Estimates, from a fitted model

Table. ML-estimated Debye temperature Θ_D [K].
AlCuSiCl$_4$ 200
Si$_3$As$_{6.93}$Al$_{0.07}$ 280
Mn$_2$ZrAs$_2$ 310
Pr$_{0.97}$Nd$_{0.03}$ (P6$_3$/mmc) 150
Y$_{0.95}$Gd$_{0.05}$Ir$_2$Pb$_2$ 180
AuCu$_2$Ni$_9$ 380
Fe$_5$LaCl 300
HoSiSnAs$_6$Rh$_3$ 300
FeSn3 260
InTl$_2$Ti$_5$ 260
CdBeSn2As4 (I-4) 280
LuGe$_2$Ni$_2$ 300
Sr$_2$NiRh$_{0.25}$Mo$_{0.75}$O$_6$ 400
Fe$_3$B$_4$Sb$_4$ 410
CaNa$_3$Se$_{11}$N$_5$ 190
Sn$_3$Ni$_2$CuCeLi$_2$ 280
LaRh 180
ZnHfSe$_3$ 210
Ge$_3$Ni (Pm$\bar{3}$n) 350
LaGe2Se 270
Pr2CuIrO6 360
Ca$_3$In$_{0.7}$Al$_{0.3}$As$_3$ 290
Zn$_5$P$_3$O$_{12}$F 450
Nb0.2Ta0.8 250
Fe$_2$Tm$_2$Ge$_2$C 320
Al$_{0.85}$Cd$_{0.15}$Ni 440
Ti3Ir2S10 290
Mn$_{2.06}$Fe$_{0.6}$Rh$_5$B$_2$ 360
Sr$_{0.47}$Ba$_{0.53}$LaNiO$_4$ 370
MgPd$_{1.21}$Ni$_{0.04}$Sb 280
ZnCo5P 380
AuIn$_3$ 150